Learned estimates of DFT results for possibly hypothetical materials.

According to ML-r²SCAN+rVV10, the (-111) surface of Bi2GeTe4 in P-1 (from the bulk band edges) has an ionisation energy of 4.9 eV.
According to ML-r²SCAN+rVV10, Sr2CaBiP(001) in P21, #4 (from the bulk band edges) has an ionisation energy of 3.0 eV.
At the ML-DFT (r2SCAN) level, Ba3HgAuF11(20-1) in Cc, #9 (from the bulk band edges) shows an ionisation energy of 7.5 eV.
At the ML-DFT (r2SCAN) level, Ni2SiO4(11-20) in R-3, #148 (from the bulk band edges) shows an ionisation energy of 7.4 eV.
According to ML-hybrid DFT (HSE06), BiCoSeS6(0001) in P-31c, #163 (from the bulk band edges) has an ionisation energy of 5.7 eV.
According to ML-hybrid DFT (HSE06), BaMgP2O7(01-1) in P-1, #2 (from the bulk band edges) has an ionisation energy of 8.2 eV.
At the ML-hybrid DFT (HSE06) level, BaAgPoF(103) in P4/nmm, #129 (from the bulk band edges) shows an ionisation energy of 4.1 eV.
At the ML-DFT (r2SCAN) level, BeAl10O16(11-20) in R3m, #160 (from the bulk band edges) shows an ionisation energy of 7.5 eV.
According to ML-r²SCAN+rVV10, Tl3Sc2Br9(01-12) in R-3c, #167 (from the bulk band edges) has an ionisation energy of 7.0 eV.
At the ML-r²SCAN+U level, the (100) surface of Ni2F5 in C2/c (from the bulk band edges) shows an ionisation energy of 8.5 eV.
At the ML-r²SCAN+U level, Y2Zn(SO4)2(TeO3)2(111) in I4cm, #108 (from the bulk band edges) shows an ionisation energy of 7.5 eV.
At the ML-DFT (r2SCAN) level, TeSe2(111) in Pa-3, #205 (from the bulk band edges) shows an ionisation energy of 5.0 eV.
According to ML-hybrid DFT (HSE06), the (112) surface of KNaRu2O6 in P4/mmm (from the bulk band edges) has an ionisation energy of 6.6 eV.
At the ML-hybrid DFT (HSE06) level, the (010) surface of Zn2SiO4 in Pbca (from the bulk band edges) shows an ionisation energy of 8.9 eV.
At the ML-r²SCAN+rVV10 level, Bi3SbS6(110) in Cmc21, #36 (from the bulk band edges) shows an ionisation energy of 5.7 eV.
According to ML-DFT (r2SCAN), Sr2SF2(103) in I4/mmm, #139 (from the bulk band edges) has an ionisation energy of 4.2 eV.